Estimated by a model fitted to DFT

With surrogate r2SCAN+rVV10, we obtain for Pm-3m YPd3(110) on Fm-3m Co(110) a work of separation of 3.2 J/m². With surrogate r2SCAN+rVV10, we obtain for a film of GaSb (110) on Cu2CdSnTe4 (001) a work of separation of 0.4 J/m². Calculations on a film of hexagonal Co (0001) on BaZnF4 (010) with surrogate r2SCAN+rVV10 (remark: this method failed a lab check: work of separation) yield a work of separation of 0.4 J/m². Calculations on a film of Ir2Si (100) on Ru5Si3 (110) with surrogate r2SCAN+rVV10 yield a work of separation of 4.7 J/m². Calculations on a film of Sr4P2O (001) on V2O5 (001) with surrogate r2SCAN+rVV10 yield a work of separation of 1.2 J/m². Calculations on a film of RbGeI3 (100) on CaZrO3 (010) with surrogate r2SCAN+rVV10 yield a work of separation of 0.7 J/m². Calculations on a film of WSi2 (110) on α-W (110) with surrogate r2SCAN+rVV10 yield a work of separation of 5.3 J/m². Calculations on Pnma IrGe(001) on P42/mnm MgF2(101) with surrogate r2SCAN+rVV10 (remark: this method failed a lab check: work of separation) yield a work of separation of 0.4 J/m². Calculations on Pm-3m NdCd(111) on Pbcn Mo2C(010) with surrogate r2SCAN+rVV10 yield a work of separation of 3.5 J/m². Calculations on P63mc CdBr2(0001) on P4/nmm ThOS(001) with surrogate r2SCAN+rVV10 yield a work of separation of 0.2 J/m². With surrogate r2SCAN+rVV10, we obtain for a film of Sc3InN (110) on Ca (110) a work of separation of 1.4 J/m². With surrogate r2SCAN+rVV10, we obtain for a film of Y3Ge4 (001) on α-W (110) a work of separation of 3.3 J/m². With surrogate r2SCAN+rVV10, we obtain for R-3m MgAl2Se4(0001) on F-43m AlP(111)A a work of separation of 0.3 J/m². With surrogate r2SCAN+rVV10, we obtain for Pb(111) on GaPO4(01−12) (berlinite structure) (remark: this method failed a lab check: a work of adhesion's change between two substrates) a work of separation of 0.3 J/m². With surrogate r2SCAN+rVV10, we obtain for a film of Nb2AlC (0001) on SrGa2Te4 (010) (remark: this method failed a lab check: work of separation) a work of separation of 1.5 J/m². With surrogate r2SCAN+rVV10, we obtain for F-43m AlP(110) on I-42d AgGaS2(101) a work of separation of 0.9 J/m². Calculations on a film of Ba3SnO (100) on Rh2O3 (100) with surrogate r2SCAN+rVV10 (remark: this method failed a lab check: work of separation) yield a work of separation of 2.9 J/m². Calculations on a film of Ni3C (11-23) on ZrW2 (100) with surrogate r2SCAN+rVV10 yield a work of separation of 5 J/m². With surrogate r2SCAN+rVV10, we obtain for a film of Co2MnSi (111) on ZrPtGe (001) a work of separation of 4.5 J/m². Calculations on a film of MoP (10-11) on LiI (110) with surrogate r2SCAN+rVV10 (remark: this method failed a lab check: work of separation) yield a work of separation of 0.9 J/m². With surrogate r2SCAN+rVV10, we obtain for a film of B6As (10-11) on Rb2S (110) a work of separation of 0.9 J/m². Calculations on CoAl(110) on Si3N4(0001) (α-silicon nitride structure) with surrogate r2SCAN+rVV10 (remark: this method failed its lab check) yield a work of separation of 2.4 J/m². With surrogate r2SCAN+rVV10, we obtain for a film of TaMoN (001) on ZnF2 (100) (remark: this method failed a lab check: work of separation) a work of separation of 1.7 J/m². Calculations on Fm-3m Ag(111) on P41212 SiO2(001) with surrogate r2SCAN+rVV10 (remark: this method failed a lab check: work of separation) yield a work of separation of 1 J/m².